Estimates, from a fitted model

For each compound: ML-estimated ΔH_f [eV/atom]; ML-estimated thermal conductivity [W/m·K]; ML-estimated highest Γ-point phonon frequency [meV]; ML-estimated Debye temperature Θ_D [K]; ML-estimated bulk modulus [GPa]
SbPO3 is -1.9, 2.7, 134, 271, 24.2
Pd5As2 is -0.41, 10, 29.8, 209, 151
ordered Rb0.5Li0.5Cl is -2.2, 1.3, 32.9, 223, 20.3
Cd24Dy5 is -0.27, 35, 20.9, 219, 61
InGa2 is -0.02, 56, 21.0, 179, 54
PZn2 is -0.25, 4.1, 38.1, 326, 69
KTlTe2 is -0.62, 0.63, 20.2, 130, 17.8
Fe3ScEr3P3O18 is -2.9, 3.5, 137, 489, 137
Zr3C2 is -1.0, 29, 72.8, 505, 166
Co0.96Pt0.04S2 is -0.53, 8, 51.4, 444, 95
Sm3CuS6 is -1.9, 1.2, 44.7, 297, 78
LiBrO3 is -0.74, 1.4, 102, 322, 30.4
AuOF is -0.51, 5.4, 83.6, 229, 66
monoclinic K3BF6 (P21/c) is -3.2, 1.3, 117, 294, 29.3
BaH8Cl2O4 is -1.4, 1.2, 400, 278, 22.5
Ni0.382W0.7824Fe1.8256O4 is -1.7, 3.0, 94.4, 396, 159
GaLi2Cl5 is -1.8, 1.3, 54.5, 234, 17.4
orthorhombic As2PtO6 (Pbca) is -1.2, 13, 97.9, 455, 153
CaO2 is -2.3, 5.5, 111, 556, 109
GaTlCl4 is -1.3, 0.61, 45.4, 140, 14.5
SrS2O6 is -2.0, 1.8, 151, 248, 22.8
NaBH2CO5 is -1.8, 1.5, 402, 445, 32.5
V5As3 is -0.56, 4.6, 42.8, 405, 140
CuAgF3 is -1.6, 1.4, 60.0, 257, 65
SrCr2Te7 is -0.54, 2.1, 28.1, 173, 36.6
Ag2Lu is -0.29, 75, 19.4, 232, 87
Nd3Ge3N7 is -1.0, 4.5, 100, 441, 145
B2ReO5 is -2.2, 16, 151, 611, 159
RhNiCs2F11 is -2.1, 1.1, 82.7, 194, 18.6
CuNa3Se2 is -1.0, 1.6, 34.0, 224, 26.3
Eu2Si2O7 is -3.4, 5.0, 121, 429, 129
BaO6 is -0.8, 1.1, 172, 221, 24.4